Estimated by a model fitted to DFT

At the estimated r²SCAN+rVV10 level, beryllium(0001) deposited on titanium carbide (001) (remark: this method has passed no lab check, and failed one on pairs that react) shows a work of separation W_sep of 2.5 J m-2. At the estimated r²SCAN+rVV10 level, trigonal hafnium diselenide (0001) covered by chalcopyrite CaGeN2(110) shows a work of separation W_sep of 0.4 J m-2. At the estimated r²SCAN+rVV10 level, rutile ruthenium dioxide (101) covered by orthorhombic ruthenium diboride (100) shows a work of separation W_sep of 3.4 J m-2. At the estimated r²SCAN+rVV10 level, Al(001) on ReB2(11−20) (rhenium diboride structure) (remark: this method has passed no lab check, and failed one on pairs that react) shows a work of separation W_sep of 3.8 J m-2. At the estimated r²SCAN+rVV10 level, Fm-3m Cu(110) on I-4 Ni3P(110) shows a work of separation W_sep of 2.9 J m-2. At the estimated r²SCAN+rVV10 level, fcc nickel(100) covered by L12 ScRh3(111) shows a work of separation W_sep of 4.3 J m-2. According to estimated r²SCAN+rVV10, A-type neodymium oxide (01-11) covered by cubic YMg(100) (remark: this method failed a lab check: work of separation) has a work of separation W_sep of 1.5 J m-2. According to estimated r²SCAN+rVV10, kagome CoSn(0001) covered by body-centered tetragonal indium(101) has a work of separation W_sep of 2.7 J m-2. At the estimated r²SCAN+rVV10 level, cerium(111) deposited on B-terminated zirconium diboride (0001) (remark: this method has passed no lab check, and failed one on pairs that react) shows a work of separation W_sep of 5.7 J m-2. According to estimated r²SCAN+rVV10, P4132 Ta3Al2C(100) on Pm-3n Nb3Pt(100) has a work of separation W_sep of 4.8 J m-2. According to estimated r²SCAN+rVV10, hexagonal zinc oxide (10-10) covered by trigonal MgAl2C2(10-11) has a work of separation W_sep of 1.8 J m-2. According to estimated r²SCAN+rVV10, rhombohedral Pd20Te7(01-12) covered by rock-salt holmium monosulfide (100) has a work of separation W_sep of 1.9 J m-2.